{"formula": "Na3PuNpTlTe6", "sg": "C2/m, No. 12", "xc": "ML-r²SCAN+rVV10", "transverse speed of sound [km/s]": 1.53}
{"formula": "Pb2GeS4", "sg": "P2_1, No. 4", "xc": "ML-r²SCAN+rVV10 shifted to the HSE06 gap", "threshold energy for direct absorption of 10 per micrometer [eV]": 3.20}
{"formula": "Li4MgGe", "sg": "P6/mmm, No. 191", "xc": "ML-r2SCAN", "bandwidth of hyperbolic dispersion [eV]": 0.050}
{"formula": "Hf(O2)(SO4)", "sg": "Pnma, No. 62", "xc": "ML-r²SCAN+SOC", "spin-splitting coefficient α_CB [eV Å]": 0.0000}